Surrogate-model predictions

1. ferroelectric orthorhombic hafnium oxide, copper–aluminum defect pair (Cu$_\text{i}$–Al$_\text{Hf}$): ML-estimated DFT-HSE06 binding energy E$_{b}$ (positive if bound) for Al$_\text{Hf}^{×}$ + Cu$_\text{i}^{•••}$ → (Al$_\text{Hf}$-Cu$_\text{i}$)$^{•••}$ 1.06 eV